Surrogate-model predictions

1. Hf(0001) (P63/mmc)/BaPdS2(110) (Cmcm) interface: ML-estimated r2SCAN+rVV10 (remark: this method failed a lab check: work of separation) work of separation 3.2 J m⁻²
2. Pm-3m LaPb3(100) on Cmcm TaB(010): ML-estimated r2SCAN+rVV10 work of separation 2.7 J m⁻²
3. IrO2(110) (P42/mnm)/Ta2C(0001) (P-3m1) interface: ML-estimated r2SCAN+rVV10 work of separation 5 J m⁻²
4. BaWO4(101) (I41/a)/GeS(001) (Pnma) interface: ML-estimated r2SCAN+rVV10 work of separation 0.3 J m⁻²
5. P6/mmm TiB2(10-11) on Pmmn TaNi3(001): ML-estimated r2SCAN+rVV10 work of separation 4.6 J m⁻²
6. R-3c GaF3(10-14) on P21/m TiS3(001): ML-estimated r2SCAN+rVV10 work of separation 0.4 J m⁻²
7. Pm-3m ScAl3(111) on R-3c AlF3(0001): ML-estimated r2SCAN+rVV10 (remark: this method failed a lab check: work of separation) work of separation 0.6 J m⁻²
8. Ti3Al(10-10) (P63/mmc)/Re(10-10) (P63/mmc) interface: ML-estimated r2SCAN+rVV10 work of separation 6.1 J m⁻²
9. I4/mcm W2B(211) on Im-3m Fe(110): ML-estimated r2SCAN+rVV10 work of separation 5.6 J m⁻²
10. NaF(100) (Fm-3m)/ZnP2(001) (P43212) interface: ML-estimated r2SCAN+rVV10 work of separation 0.4 J m⁻²
11. TaSi2(0001)/Ca(111) interface: ML-estimated r2SCAN+rVV10 (remark: this method has passed no lab check, and failed one on pairs that react) work of separation 2.4 J m⁻²
12. VRh3(100) (Pm-3m)/SrTl(100) (Pm-3m) interface: ML-estimated r2SCAN+rVV10 work of separation 2.9 J m⁻²
13. Nb3Si2(110) (P4/mbm)/Ti5Al2C3(0001) (R-3m) interface: ML-estimated r2SCAN+rVV10 work of separation 4.1 J m⁻²
14. NdSe2(10-2) (P21/c)/CaBr2(100) (Pnnm) interface: ML-estimated r2SCAN+rVV10 work of separation 0.5 J m⁻²
15. Rb2PtCl6(111) (Fm-3m)/Nd2O3(0001) (P-3m1) interface: ML-estimated r2SCAN+rVV10 work of separation 0.9 J m⁻²
16. VNi3(112) (I4/mmm)/YCu5(11-21) (P6/mmm) interface: ML-estimated r2SCAN+rVV10 work of separation 3.9 J m⁻²
17. Nb3Te4(10-10) (P63/m)/ThNiSn(110) (F-43m) interface: ML-estimated r2SCAN+rVV10 (remark: this method failed a lab check: work of separation) work of separation 1.4 J m⁻²
18. Pnnm InS(010) on Fd-3m Ge(111): ML-estimated r2SCAN+rVV10 work of separation 1.4 J m⁻²
19. CoCr2O4(100) (Fd-3m)/InP(100) (F-43m) interface: ML-estimated r2SCAN+rVV10 work of separation 2.3 J m⁻²
20. RuO2(101)/TiN(001) interface: ML-estimated r2SCAN+rVV10 (remark: this method has passed no lab check, and failed one on pairs that react) work of separation 2.5 J m⁻²
21. P4/mbm YB4(100) on P63/mmc LaSeF(10-12): ML-estimated r2SCAN+rVV10 (remark: this method failed a lab check: work of separation) work of separation 1.7 J m⁻²
22. BaMoO3(100) (Pm-3m)/Al(111) (Fm-3m) interface: ML-estimated r2SCAN+rVV10 work of separation 2 J m⁻²
23. CaCO3(10−14)/Sr(111) interface: ML-estimated r2SCAN+rVV10 (remark: this method failed a lab check: a work of adhesion's change between two substrates) work of separation 0.6 J m⁻²
24. SrMg(110) (Pm-3m)/Ta3B2(111) (P4/mbm) interface: ML-estimated r2SCAN+rVV10 work of separation 2.4 J m⁻²
25. diamond-type C(111)/Al(111) interface: ML-estimated r2SCAN+rVV10 (remark: this method failed its lab check) work of separation 0.8 J m⁻²
26. YPo(100) (Fm-3m)/ScNi2(100) (Fd-3m) interface: ML-estimated r2SCAN+rVV10 work of separation 1.8 J m⁻²
27. Sr3BiN(110) (Pm-3m)/Si(110) (Fd-3m) interface: ML-estimated r2SCAN+rVV10 work of separation 1.4 J m⁻²
28. YPd3(111) (Pm-3m)/MoN(11-20) (P63mc) interface: ML-estimated r2SCAN+rVV10 work of separation 3.5 J m⁻²
29. W(111) (Pm-3n)/SrF2(111) (Fm-3m) interface: ML-estimated r2SCAN+rVV10 (remark: this method failed a lab check: work of separation) work of separation 1.5 J m⁻²
30. Pt2Ge3(100) (Pnma)/BaPdS2(110) (Cmcm) interface: ML-estimated r2SCAN+rVV10 (remark: this method failed a lab check: work of separation) work of separation 1.1 J m⁻²
31. V2AlC(0001) (P63/mmc)/PbI2(0001) (P63mc) interface: ML-estimated r2SCAN+rVV10 (remark: this method failed a lab check: work of separation) work of separation 1.2 J m⁻²
32. Tc(10-10) (P63/mmc)/CoSi(110) (P213) interface: ML-estimated r2SCAN+rVV10 work of separation 4.3 J m⁻²